Machine-learning estimates for real and hypothetical materials (not simulated directly)

Tc₈NiPd in Amm2 was studied in ML-r2SCAN meta-GGA, where its plasma frequency equals 4.78 eV.
Within ML-r2SCAN meta-GGA, Cr₄Ga₃MoAu₂₄ in I4/mmm is found to have a plasma frequency of 4.24 eV.
Within ML-r2SCAN meta-GGA, Ho2Ta5MnRu3W in R3m is found to have a plasma frequency of 3.07 eV.
HfTaGaFeRu₆ in R3m was studied in ML-r2SCAN meta-GGA, where its ħω_p (r²SCAN) equals 2.78 eV.